# A fitted model's guesses for materials that may not exist (not simulated directly)

CrSnF7 (P21) | ML-r2SCAN+U | energy separation to the next conduction band of the same spin 0.11 eV